Neural-network predictions (not calculations):

Crystal, Symmetry, Case, Functional, Result
Sc3PdO, Cmcm, -, ML-DFT-r2SCAN, elastic constant (C12) 83 GPa
Zn4Ru2O9, P21/c, "neutral zinc vacancy defect (VZn), at the Zn-rich extreme", ML-DFT-r2SCAN, change of net moment 0.12 μB
SrNi3V4O12, Pm, -, ML-r2SCAN+U, hole density of states mass 7.5 m_e
Sr2Rh3Ir2B4, Cmmm, -, ML-DFT-r2SCAN, interband ε2 (0.5 eV) 25.5
SiSn2S6, I4122, "neutral silicon vacancy defect (VSi), at the Si-rich extreme", ML-r2SCAN+rVV10, change of net moment -0.01 μB
Mg2MoIr3, P4/mmm, -, ML-DFT-r2SCAN, unscreened plasma energy of free electrons 6.56 eV
Na2Nb4B8As4O29, Pm, -, ML-r2SCAN shifted to the HSE06 gap, refractive index at 589 nm (along c) 1.92
C12H9BrN2O4S, Cc, -, ML-r2SCAN+rVV10 shifted to the HSE06 gap, birefringence at long wavelengths 0.34